Estimates for ideal, clean interfaces

We ran surrogate r²SCAN+rVV10 on P6422 TaSi2(10-11) on Fm-3m Rh2P(111) and found that its ideal work of separation is 3.15 J/m².